These calculated values have been blurred a little, so none is exact

Within approximate HSE06, a nearest-neighbor pair of a fluorine atom at an interstitial site and a nitrogen atom occupying an oxygen site in monoclinic HfO2 (remark: N_O–F_i can rearrange into a lower defect; F_i can rearrange into a lower defect) is found to have a binding energy for E_F pinned at the conduction band's bottom of -0.21 eV.